These calculated values have been blurred a little, so none is exact.

For Mg in place of Ge or Si at the interface of Ge on Si(110) (1.59×10¹⁴ per cm²), approximate HSE06 gives the segregation energy from bulk Si as -1.06 eV.
Going by approximate r2SCAN+rVV10 with HSE06 band edges, the Ec(SrIn₂O₄) - Ec(AlInAs₂) for Pnma SrIn2O4(001) on P-4m2 AlInAs2(112) [zincblende (110)] should be about -0.58 eV.
In the approximate HSE06 description of the carbon–yttrium complex (C_Al–Y_Al) in sapphire (aluminum(III) oxide) (remark: the host may rearrange around C_Al–Y_Al(+3)), the pairing energy (p-type limit, EF = Ev, > 0 is attractive) is 0.44 eV.
If you need the Gibbs energy of GB segregation for Ag alloyed with Si (T = 550 K), approximate r²SCAN gives about -0.44 eV.
As for Ga on Zr's site next to Ge on Zr's site in monoclinic ZrO2 (P21/c), the metastable transition level ε(2−/3−) measured down from the CBM with approximate HSE06 comes out at 2.0 eV.
Note that the approximate r²SCAN migration energy barrier along the [0 1 0] direction for Siᵢ migration in InGaZnO₄ (indium gallium zinc oxide) (P2/m, ordered crystalline, charge state +4) (remark: In r2SCAN a form with the displaced host atom further from the guest, or the host further rearranged, lies up to 0.4 eV below the lowest compact form) is 2.1 eV.
We report the approximate HSE06 pairing energy (neutral defects, > 0 is attractive) for the aluminum–lithium complex (Al_Zn–Li_Zn) in zinc-blende ZnSe as 2.84 eV.
Going by approximate HSE06, the pairing energy (neutral defects, > 0 is attractive) for the tin–tin complex (Sn_Ga–Sn_Ga) in zinc-blende gallium monoarsenide (F4̄3m) should be about -0.21 eV.
Approximate HSE06 predicts the pairing energy (neutral defects, > 0 is attractive) for the lanthanum–lithium complex (La_Hf–Liᵢ) in baddeleyite-type hafnium(IV) oxide to be 5.1 eV.
The approximate HSE06 transition level ε(2+/0) measured from the VBM for the silicon–vacancy complex (Si_Ga–Vac_P) in zinc-blende gallium monophosphide (remark: Si_Ga–v_P can rearrange into a lower defect) is about 0.84 eV.
[approximate r²SCAN] The migration energy in the (0 0 1) plane for Ru migration by the interstitial mechanism in SiC (P63mc, 4H, charge +2) is about 3.93 eV.
For an orthorhombic Ag₂BaSnS₄(001)/cubic PbSe(100) junction, we find the approximate r2SCAN+rVV10 with HSE06 band edges Ec(Ag₂BaSnS₄) - Ec(PbSe) to be about 0.4 eV.
